# Values estimated by a neural network for materials that may not exist

Compound; Symmetry; Theory; Hole DOS effective mass [m_e]
K4Ce3YS8; R-3m; ML-r2SCAN+rVV10; 24